Estimates only: a machine-learned model predicted what each named method would give, and no value below is a calculation or measurement. Some random noise has been added.

Here the energy of segregation (dopant at the optimal interface site minus dopant in the semiconductor) for a single Cr interstitial where In (body-centred tetragonal) meets Si(111) (remark: an idealized interface) is given by surrogate r2SCAN as about -0.4 eV.
At the surrogate HSE06 level, the binding energy (energy released when two neutral defects form a neutral pair) for the Ni_i defect as a nearest neighbour of the Hf_Al substitutional defect in wurtzite AlN is about 0.7 eV.
This section concerns Au(001) deposited over 1/4 ML of B on lithium niobate-type LiTaO3(10-10) (remark: not checked against measurements), whose relaxed interfacial work of separation in surrogate r2SCAN is 0.6 J/m².
The surrogate HSE06 total neutral-cluster binding energy for a vacancy with two Mg and two Ga on neighbouring lattice sites in germanium is about 3.6 eV.
Q: What is the surrogate r2SCAN segregation energy (minimum dopant energy over interface sites minus its energy within the semiconductor) for the Te_Si substitutional defect at the Si(001) face beneath a layer of La (remark: an idealized interface)? A: -3.01 eV.
Within surrogate HSE06, the pair dissociation energy (energy needed to split the neutral pair into isolated neutral defects) for one Ni atom in place of a host W atom as a nearest neighbour of the Mo-on-W substitution in monolayer WS2 comes to 0.8 eV.
The interfacial segregation energy that surrogate r2SCAN assigns to the amorphous Ta0.7La0.3O2.2/Si(001) heterointerface hosting an interstitial O atom (remark: an idealized interface; a learned potential made the glass) is -0.8 eV.
Result for vanadium substituting for Ga as a nearest neighbour of Ge at a site normally held by Ga in zinc-blende GaAs, surrogate HSE06 level, pair binding energy (neutral charge states, negative if unbound): 0.5 eV.
Applied to an interface between Mo (bcc) and Si(001) containing the Se_Si substitutional defect (remark: an idealized interface), surrogate r2SCAN gives the segregation energy (dopant energy at the best interface site minus that inside the semiconductor) as about -1.38 eV.
Turning to Pd at an interstitial site next to the Zr_Ca substitutional defect in fluorite CaF2, the surrogate HSE06 defect binding energy (pair and separate parts all uncharged, positive means bound) amounts to 1.23 eV.
The surrogate HSE06 prediction for the binding energy (energy released when two neutral defects form a neutral pair) of the nearest-neighbour configuration of the As_Ge substitutional defect and substitutional C in germanium is 0.0 eV.
Entry for the nearest-neighbour pair of the Ta interstitial and the Si_La substitutional defect in hexagonal La2O3: surrogate HSE06 pairing energy (isolated neutral defects minus neutral pair, positive if bound) = 1.9 eV.
System: Co at an interstitial site trapped by a dopant-vacancy complex of composition Mg4V in germanium; functional: surrogate HSE06; interstitial binding energy (relative to the existing neutral cluster and a distant neutral interstitial, positive if bound): 1.83 eV.
Going by surrogate r2SCAN, the segregation energy for the As-on-Si substitution at the junction of Zr3Au (relaxed from COD 1510331) and Si(110) (remark: an idealized interface) should be -0.8 eV.
What does surrogate HSE06 give for the pairing energy (isolated neutral defects minus neutral pair, positive if bound) of one P atom in place of a host Ge atom as a nearest neighbour of Nb substituting for Si in SiGe, ordered as zinc blende (the real alloy is random)? 1.7 eV.
Turning to a single N atom replacing Te paired with a vacancy on the Zn sublattice at nearest-neighbour distance in ZnTe (F-43m) (remark: all defects neutral), the surrogate HSE06 defect-pair binding energy amounts to -0.4 eV.
Within the surrogate r2SCAN approximation, the segregation energy for Pd at an interstitial site at the plane of contact between NbN and Si(001) (remark: an idealized interface) takes the value -0.8 eV.
